Read every value below as a machine-learned estimate of what the stated method would give, not as a calculation or measurement. Some random noise has been added.

The ML-r2SCAN functional places the relaxed adhesion energy (work per area to split the interface, minimized over which surface keeps the impurity) for an interface holding nitrogen at a coverage of 0.50 ML between TiN(001) and α-cristobalite-structured SiO₂(001) (remark: not checked against measurements) at 0.0 J/m².
The table lists the ML-r2SCAN+rVV10 relaxed separation work for W(110) on HfC(001) with 10.5 atoms/nm² of carbon between them (remark: this method has passed no lab check, and failed one on pairs that react) as about 3.07 J/m².
The ML-r2SCAN functional places the relaxed adhesion energy (work per area to split the interface, minimized over which surface keeps the impurity) for a layer of Rh(111) on a substrate of baddeleyite-structured ZrO₂(1̄11) with 8.3e14 aluminum atoms per square centimetre sandwiched between them (remark: not checked against measurements) at about 1.3 J/m².
We report the ML-r2SCAN+rVV10 interfacial work of separation (both surfaces relaxed, impurity retained by the one that binds it more strongly) for Al(001) on MgO(001) with 2.5 atoms/nm² of oxygen where the two meet (remark: this method failed a lab check: a work of adhesion's change between two substrates) as 1.0 J/m².
Density functional theory with ML-r2SCAN puts the work of separation (relaxed, with the impurity staying on whichever surface gives the lower energy) for the Cu(111)/tetragonal zirconia-structured ZrO₂(101) interface with 2.2e14 atoms/cm² of fluorine (remark: not checked against measurements) at about 0.8 J/m².
Our ML-r2SCAN+rVV10 estimate of the relaxed work of separation (impurity left on the energetically preferred surface) for a film of Ca(111) on TiSi(210) with boron at an areal density of 2.1 nm^-2 at the interface (remark: this method has passed no lab check, and failed one on pairs that react) is 2.03 J/m².
Q: What is the ML-r2SCAN+rVV10 relaxed work of separation for a film of Nb(110) on NaCl(110) with sulfur at an areal density of 3.0 nm^-2 at the interface (remark: this method failed a lab check: a work of adhesion's change between two substrates)? A: about 0.69 J/m².
For Na(110) on LaAlO₃(101̄0) with manganese at an areal density of 3.6 nm^-2 where the two meet (remark: this method failed a lab check: a work of adhesion's change between two substrates), the impurity-modified work of separation at the ML-r2SCAN+rVV10 level of theory is about 0.8 J/m².
In the ML-r2SCAN+rVV10 description of Pb(111) on B-terminated TaB₂(0001) with 0.86 ML of hydrogen trapped beneath the film (remark: this method has passed no lab check, and failed one on pairs that react), the relaxed work of separation is 0.66 J/m².
Property: work of separation (relaxed separated slabs minus the joined interface, per unit area, with the impurity on its preferred side); system: SrO(110) coated with Ru(0001), with silicon at 13.4 atoms per nm² at the boundary (remark: this method failed a lab check: a work of adhesion's change between two substrates); ML-r2SCAN+rVV10 value: 2.1 J/m².
With ML-r2SCAN, the relaxed work of separation for Sn(100) in contact with CoSi₂(110) across an interface containing 7.5e14 atoms/cm² of carbon (remark: not checked against measurements) is 0.9 J/m².
The relaxed work of separation (impurity left on the energetically preferred surface) for Ag(001) on baddeleyite-structured ZrO₂(1̄11) with silicon at a dose of 2.3e14 cm^-2 where the two meet (remark: not checked against measurements), according to ML-r2SCAN, is 0.72 J/m².
The value we adopt for the ML-r2SCAN film-substrate work of separation (including relaxation, with the impurity remaining on the surface where it is more stable) of YF₃(001) coated with Ti(0001), with carbon at a dose of 8.0e14 cm^-2 at the boundary (remark: not checked against measurements) is about 1.48 J/m².
[ML-r2SCAN] The separation energy per unit area (after relaxation, impurity kept on the side that minimizes the energy) for NiAl(110) on VSi-terminated V₃Si(001) with 13.0 boron atoms per square nanometre trapped beneath the film (remark: not checked against measurements) is 2.6 J/m².
